Surrogate-model predictions

zinc-blende GaAs [F-43m], complex of a C atom occupying an As site and an In atom occupying a Ga site | estimated HSE06 | energy lowering upon pairing, C_As(-1) + In_Ga(0) → C_As–In_Ga(-1): 0.07 eV
wurtzite AlN [P63mc], one Ga atom in place of a host N atom as a nearest neighbour of Zn on the Al sublattice | ML-estimated HSE06 | pair binding energy at total charge +1: 2.2 eV
hexagonal GaN, interstitial Cl atom directly beside Ca on the Ga sublattice | ML-HSE06 | binding energy of the 0 complex: 1.01 eV
h-BN [P63/mmc], H at an interstitial site in the first coordination shell of one Hf atom in place of a host B atom | ML-estimated HSE06 | binding energy associated with Hf_B(+1) + H_i(+1) → Hf_B–H_i(+2): 0.02 eV